# ML estimates for materials that may not exist

| crystal | space group | functional | result |
|---|---|---|---|
| Mn4Ga3Fe5Ni6 | R3m | ML-r2SCAN | ε_2^inter(0.5 eV) 55 |
| Ac2As4O9 | P-1 | ML-r2SCAN | C13 23 GPa |